Surrogate-model predictions for real and hypothetical materials (not calculations):

ML-PBEsol run on Ca₆Th₁₂ZrTaP₁₆ (space group #156) finished: phonon-limited resistivity at 300 K = 60 μΩ cm
ML-r²SCAN run on CrMnRh₆ (space group #123) finished: phonon-limited resistivity at 300 K = 16.3 μΩ cm
ML-PBEsol run on RuFe4Ga3 (space group Pmmm) finished: phonon-limited resistivity at 300 K = 43.0 μΩ cm
ML-r²SCAN run on Er3Ag6Al2 (space group Im-3m) finished: phonon-limited resistivity at 300 K = 60 μΩ cm